Surrogate-model predictions

Ti3InN(111) on a Cu(111) substrate by surrogate r2SCAN+rVV10 => work of separation per unit area 3.43 J m⁻²
NdPt2(111) on a NaBiO3(0001) substrate by surrogate r2SCAN+rVV10 (remark: this method failed a lab check: work of separation) => work of separation per unit area 3.74 J m⁻²